{"compound": "La2Sc4Ni6C7", "space_group": "P6_3/mmc, No. 194", "system": "(0001) surface plane", "method": "ML-r²SCAN+rVV10", "E_surf [J/m^2]": 1.59}
{"compound": "Pd3Ge4", "space_group": "C2/m, No. 12", "system": "(110) surface plane", "method": "ML-DFT-r2SCAN", "E_surf [J/m^2]": 0.90}
{"compound": "Nb2CP MAX phase", "system": "(10-10) surface plane", "method": "ML-DFT-r2SCAN", "E_surf [J/m^2]": 1.89}
{"compound": "Zr2CrSi3", "space_group": "Amm2, No. 38", "system": "(111) surface plane", "method": "ML-DFT-r2SCAN", "E_surf [J/m^2]": 1.79}